Surrogate-model predictions for real and hypothetical materials

Formula & Space group & Functional & Electron effective mass m* [m0] \\
\hline
Sr$_2$Se$_3$ & I4$_1$md & ML-r2SCAN+rVV10 & 0.41 \\
Cs$_4$KPu$_3$O$_{12}$ & I4/mmm & ML-r²SCAN & 3.1 \\
C$_{12}$H$_{15}$Cl$_3$ & P-1 & ML-r2SCAN+rVV10 & 3.0 \\
Lu$_2$ZnO$_4$ & Pmc2$_1$ & ML-r²SCAN & 0.43 \\